Estimated by a model fitted to DFT

Formula & Theory & Remark & Result \\
\hline
InGaP2 (100) [zincblende (110)] on top of NaLuS2 (10-14) & ML-estimated r2SCAN+rVV10 & - & ideal work of separation (W_sep) 0.6 J/m² \\
Ni3C (01-12) on top of CrSb (10-10) & ML-estimated r2SCAN+rVV10 & - & ideal work of separation (W_sep) 2.9 J/m² \\
Ca (111) in contact with Si-terminated Mo5Si3 (110) & ML-estimated r2SCAN+rVV10 & this method has passed no lab check, and failed one on pairs that react & separation work 2.3 J/m² \\
ZrB2 (10-11) on top of MgCN2 (01-12) & ML-estimated r2SCAN+rVV10 & this method failed a lab check: work of separation & ideal work of separation (W_sep) 0.8 J/m² \\